# ML estimates for possibly hypothetical materials (not first-principles results)

[ML-r2SCAN] UPt2Ge2 (C2/m): predicted band-gap energy = 0.00 eV
[ML-r2SCAN+rVV10] film of ZnSe (100) on Ti₅Al₂C₃ (0001) (remark: this method failed a lab check): work of separation = 3.20 J m-2
[ML-r2SCAN+rVV10] Ag (100) contact to single-layer α-In₂Se₃ (tetrahedral In down): Wad (unrelaxed) = 0.56 J m-2
[ML-RPBE] (1 0 7)-oriented tetragonal Au₁₂Pt₁₀Bi₃Cd₆ surface (I4/mmm): RPBE ΔE_ads(*H) = -0.25 eV